# Machine-learning estimates for possibly hypothetical materials (not calculations)

Within ML-r2SCAN+rVV10, a-Al32.1Si6.6O61.3 (remark: a learned potential made the glass) is found to have a Young's modulus E of 142 GPa.
Within ML-r2SCAN, amorphous iron-aluminum-silicon-boron (34 at.% Fe, 15 at.% Al, 37 at.% Si and 14 at.% B) (remark: a learned potential made the glass; the modulus is about 15% above a fully relaxed glass's) is found to have a Young's modulus E of 167 GPa.
amorphous tantalum-hafnium-boron (12 at.% Ta, 7 at.% Hf and 81 at.% B) was studied in ML-r2SCAN (remark: a learned potential made the glass; the modulus is about 15% above a fully relaxed glass's), where its Young's modulus E equals 258 GPa.
Within ML-r2SCAN+rVV10, a-Zr20.4Hf13.8La3O42.7N20.1 (remark: a learned potential made the glass) is found to have a Young's modulus E of 144 GPa.
a-Si32.1Ba4.4O53.4N10.2 was studied in ML-r2SCAN+rVV10 (remark: a learned potential made the glass), where its Young's modulus E equals 77 GPa.
Within ML-r2SCAN+rVV10, amorphous copper-silicon-boron (18 at.% Cu, 64 at.% Si and 18 at.% B, ρ = 1.981 g/cm³) (remark: a learned potential made the glass) is found to have a Young's modulus E of 96 GPa.
amorphous arsenic-tellurium-sulfur (46 at.% As, 23 at.% Te and 31 at.% S) was studied in ML-r2SCAN+rVV10 (remark: a learned potential made the glass), where its Young's modulus E equals 17.5 GPa.
Within ML-r2SCAN+rVV10, amorphous Fe49Si30Al21 oxynitride with 5% N (remark: a learned potential made the glass) is found to have a Young's modulus E of 94 GPa.